Estimates for ideal, clean interfaces

According to ML-r2SCAN+rVV10, Pmmn Ag3Sn(001) on P63/mmc V2AlC(0001) has an interfacial work of separation of 3.48 J/m².
At the ML-r2SCAN+rVV10 level, cobalt(0001) on top of B-terminated aluminium diboride-structured zirconium diboride (0001) (remark: this method has passed no lab check, and failed one on pairs that react) shows an interfacial work of separation of 5.27 J/m².
At the ML-r2SCAN+rVV10 level, Th<sub>2</sub>N<sub>2</sub>Te(101) covered by AlB2-type yttrium disilicide (11-20) (remark: this method failed a lab check: work of separation) shows an interfacial work of separation of 1.05 J/m².
At the ML-r2SCAN+rVV10 level, thallium(0001) on top of δ-MoN-structured molybdenum mononitride (10−11) (remark: this method has passed no lab check, and failed one on pairs that react) shows an interfacial work of separation of 1.58 J/m².
At the ML-r2SCAN+rVV10 level, P63/mmc RhTe(10-11) on I4/m Ti4O5(101) shows an interfacial work of separation of 3.31 J/m².
At the ML-r2SCAN+rVV10 level, scandium trialuminide (100) covered by dizirconium silicide (001) shows an interfacial work of separation of 3.71 J/m².
According to ML-r2SCAN+rVV10, diplatinum silicide (100) covered by Ti<sub>3</sub>AlN(111) has an interfacial work of separation of 4.07 J/m².
According to ML-r2SCAN+rVV10, lanthanum oxybromide (001) covered by hafnium nitride (100) (remark: this method failed a lab check: work of separation) has an interfacial work of separation of 0.6 J/m².
At the ML-r2SCAN+rVV10 level, LiPd(10-11) covered by NiMnSb(111) shows an interfacial work of separation of 2.67 J/m².
According to ML-r2SCAN+rVV10, AuSn(0001) covered by niobium-tin(100) has an interfacial work of separation of 3.15 J/m².
According to ML-r2SCAN+rVV10, rhenium(10-10) covered by AuSn(10-10) has an interfacial work of separation of 2.67 J/m².
At the ML-r2SCAN+rVV10 level, Ni<sub>3</sub>Ge(110) covered by cobalt monosilicide (110) shows an interfacial work of separation of 4.52 J/m².
At the ML-r2SCAN+rVV10 level, potassium phosphide (10-10) covered by HfIr<sub>3</sub>(111) (remark: this method failed a lab check: work of separation) shows an interfacial work of separation of 1.16 J/m².
At the ML-r2SCAN+rVV10 level, R-3m As(0001) on P-6m2 WN(10-10) shows an interfacial work of separation of 0.51 J/m².
According to ML-r2SCAN+rVV10, sodium iodide (100) covered by pentamolybdenum trisilicide (110) (remark: this method failed a lab check: work of separation) has an interfacial work of separation of 0.77 J/m².
At the ML-r2SCAN+rVV10 level, aluminum phosphide (100) covered by chromium aluminum carbide (0001) (remark: this method failed a lab check: work of separation) shows an interfacial work of separation of 3.28 J/m².
At the ML-r2SCAN+rVV10 level, copper tantalum selenide (110) covered by palladium(100) (remark: this method failed a lab check: work of separation) shows an interfacial work of separation of 1.59 J/m².
According to ML-r2SCAN+rVV10, indium antimonide (111)A covered by Ta<sub>3</sub>AlC<sub>2</sub>(0001) (remark: this method failed a lab check: work of separation) has an interfacial work of separation of 2.9 J/m².
According to ML-r2SCAN+rVV10, CaMg<sub>2</sub>As<sub>2</sub>(0001) covered by YPd<sub>3</sub>(111) (remark: this method failed a lab check: work of separation) has an interfacial work of separation of 1.56 J/m².
According to ML-r2SCAN+rVV10, magnesium selenide (100) covered by bcc tungsten(111) (remark: this method failed a lab check: work of separation) has an interfacial work of separation of 1.82 J/m².
According to ML-r2SCAN+rVV10, RbLuS<sub>2</sub>(0001) covered by Ba<sub>2</sub>ZnN<sub>2</sub>(101) has an interfacial work of separation of 0.9 J/m².
At the ML-r2SCAN+rVV10 level, SrCaGe(100) covered by Ti<sub>5</sub>Si<sub>4</sub>(001) (remark: this method failed a lab check: work of separation) shows an interfacial work of separation of 1.69 J/m².
At the ML-r2SCAN+rVV10 level, hexagonal carbon(0001) covered by rhodium(110) shows an interfacial work of separation of 1.09 J/m².
At the ML-r2SCAN+rVV10 level, LaMg<sub>2</sub>(111) covered by Pt<sub>2</sub>Ge<sub>3</sub>(100) shows an interfacial work of separation of 2.99 J/m².
According to ML-r2SCAN+rVV10, Pm-3m TlCl(110) on I-42m Cu2CdSnS4(001) has an interfacial work of separation of 0.46 J/m².
According to ML-r2SCAN+rVV10, lithium sulfide (111) covered by Ti<sub>2</sub>GaN(0001) (remark: this method failed a lab check: work of separation) has an interfacial work of separation of 1.04 J/m².
At the ML-r2SCAN+rVV10 level, P-6m2 WC(10-10) on Fm-3m NiSi2(110) shows an interfacial work of separation of 3.02 J/m².
According to ML-r2SCAN+rVV10, BaCu<sub>2</sub>O<sub>2</sub>(100) covered by arsenic(0001) (remark: this method failed a lab check: work of separation) has an interfacial work of separation of 0.64 J/m².
According to ML-r2SCAN+rVV10, hafnium(0001) on top of rock salt-structured potassium chloride (001) (remark: this method failed a lab check: a work of adhesion's change between two substrates) has an interfacial work of separation of 0.53 J/m².
At the ML-r2SCAN+rVV10 level, I41/amd Sn(100) on P6/mmm La10Si8O3(10-10) shows an interfacial work of separation of 1.62 J/m².
According to ML-r2SCAN+rVV10, Ba<sub>3</sub>SnO(100) covered by HoTl(110) has an interfacial work of separation of 1.42 J/m².
At the ML-r2SCAN+rVV10 level, gold(111) on top of N-terminated antiperovskite-structured Ti<sub>3</sub>AlN(111) (remark: this method has passed no lab check, and failed one on pairs that react) shows an interfacial work of separation of 2.23 J/m².